All results below come from a machine-learned surrogate that estimates what the named method would give; none is a calculation or measurement. Some random noise has been added.

The ML-estimated r2SCAN value of the segregation energy (final minus initial energy as the dopant leaves the semiconductor interior for the best interface site) for one Pt atom in an interstitial position at the Si(110) face beneath a layer of ZrSi2 (remark: an idealized interface) is about -2.6 eV.
In this work, the sequential binding energy (energy with which the preformed neutral cluster holds one further neutral interstitial) for the Te3V cluster in germanium with the Zn interstitial attached at the ML-estimated HSE06 level is 2.11 eV.
Within ML-estimated HSE06, the binding energy (drop in energy from two distant neutral defects to one neutral pair) for As at a site normally held by Te adjacent to an extra B atom on the monolayer in monolayer MoTe2 comes to 0.95 eV.
Result for a single Mo interstitial and a single Na atom replacing Sn in adjacent positions in the litharge-type SnO lattice, ML-estimated HSE06 level, binding energy (cost of moving the two defects far apart, all species neutral): 0.8 eV.
Checked the ML-estimated HSE06 neutral complex binding energy for the first-neighbour pair formed by substitutional Ga on the Si site and interstitial Sc in SiGe (F-43m) and got about 1.7 eV.
For the binding energy (neutral pair relative to its separate neutral parts, positive if bound) of interstitial Ti and Pd occupying one Ge site side by side in germanium, ML-estimated HSE06 yields 2.03 eV.
The incremental binding energy (separate cluster and interstitial minus the combined complex, all neutral) for germanium containing the Mo_i defect attached to a cluster of three Ga substituted next to a vacancy, according to ML-estimated HSE06, is 2.8 eV.
If ML-estimated HSE06 is used for an extra Ni atom between lattice sites held at a vacancy decorated with two Sb on adjacent substitutional sites in Ge, the resulting attachment energy (one extra neutral interstitial joining a neutral cluster, positive if bound) is about 2.7 eV.
ML-estimated HSE06 puts the defect binding energy (pair and separate parts all uncharged, positive means bound) for Na substituting for Ge adjacent to one In atom in place of a host Si atom in SiGe, ordered as zinc blende (the real alloy is random) at about 1.0 eV.
The predicted defect-pair binding energy for an adsorbed Zn atom adjacent to Li at a site normally held by W in monolayer WSe2 (remark: all defects neutral), using ML-estimated HSE06, is about 2.4 eV.
The table lists the ML-estimated r2SCAN+rVV10 relaxed work of separation for the Os(0001)/Ni2Si(210) (Co2Si structure) interface with S at a dose of 8.9e14 cm^-2 (remark: this method has passed no lab check, and failed one on pairs that react) as 0.98 J/m².
In this work, the solute segregation energy (energy with the dopant at its preferred interface site less that with it in the semiconductor) for P at a site normally held by Si at the plane of contact between YSi and SiGe(001) (remark: an idealized interface) at the ML-estimated r2SCAN level is -2.4 eV.
According to ML-estimated HSE06, the binding energy (drop in energy from two distant neutral defects to one neutral pair) for Zn at an interstitial site and a substitutional Au atom in adjacent positions in the Si lattice equals 1.5 eV.
Result for S on the O sublattice directly beside one Te atom in place of a host O atom in polar orthorhombic HfO2, ML-estimated HSE06 level, neutral-state binding energy: about 0.1 eV.
Applied to an extra Ti atom between lattice sites directly beside Mo on the Hf sublattice in hafnon, HfSiO4, ML-estimated HSE06 gives the defect-pair binding energy (all species neutral, positive for attraction) as 6.0 eV.
